Every entry in this file is a machine-learned estimate of what the listed functional would return, not a calculated or measured result. Some random noise has been added.

The pairing energy for neutral defects (positive means attraction) obtained with surrogate hybrid DFT (HSE06) for the Nb_Si-Cr_i complex in diamond cubic Si (Fd-3m, No. 227) is about 1.29 eV.
Surrogate hybrid DFT (HSE06) predicts the binding energy Eb for neutral defects (energy cost of separating the pair) for the Sr_Si–Ta_i center in Si to be 2.6 eV.
At the surrogate r²SCAN+rVV10 level, the work of separation for HfSiO4(101) coated with Cu(111), with 13.7 atoms of B per square nanometre at the boundary (remark: this method failed a lab check: a work of adhesion's change between two substrates) is about 0.8 J/m².
Method: surrogate DFT (r2SCAN); property: interface segregation energy (lowest-energy interface site minus semiconductor bulk site); structure: one Bi atom in place of a host Si atom at the boundary between SiGe(001) and a film of VGe2 (remark: an idealized interface); value: -1.4 eV.
Going by surrogate hybrid DFT (HSE06), the association energy for neutral pair from neutral constituents (energy cost of separating the pair) for the Zr_i-Ta_Si associate in zincblende SiGe (ordered alloy structure) should be 1.4 eV.
The surrogate r²SCAN+rVV10 result for the work of separation after relaxation of Al(111) bonded to TaB(111) with B impurities at 3.1e14 cm⁻² in between (remark: this method has passed no lab check, and failed one on pairs that react) is 2.95 J/m².
Next is an interstitial Ag atom at the interface of Si(110) with an overlayer of CuS2 (remark: an idealized interface), where surrogate DFT (r2SCAN) puts the dopant segregation energy (positive if the dopant prefers the semiconductor interior to every interface site) at -2.05 eV.
At the surrogate hybrid DFT (HSE06) level, the binding energy of the complex (positive = bound) for neutral pair from neutral constituents for Mg on Si's site next to Na on Si's site in diamond cubic Si (Fd-3m) is 2.33 eV.
The surrogate DFT (r2SCAN) number for the work of separation (relaxed, with the impurity staying on whichever surface gives the lower energy) of Ag(001) in contact with HfGeO4(001) across an interface containing 9.4 atoms of S per square nanometre (remark: not checked against measurements) is about 0.1 J/m².
In the case of the Be_{In}-Re_{In} associate in CuAu-I ordered In0.5Ga0.5As (ordered alloy), the complex binding energy (neutral defects, positive if bound) from surrogate hybrid DFT (HSE06) is 0.2 eV.
We consider the In3V complex in α-Ge after capturing an interstitial H atom, for which the surrogate hybrid DFT (HSE06) sequential binding energy (energy with which the preformed neutral cluster holds one further neutral interstitial) is 2.1 eV.
This section concerns RuAl(110) deposited over 1.3e15 atoms/cm² of C on ReB2(11-20) (remark: not checked against measurements), whose relaxed work of separation (cost per unit area of detaching the film, with the impurity on the more favourable face) in surrogate DFT (r2SCAN) is 3.1 J/m².
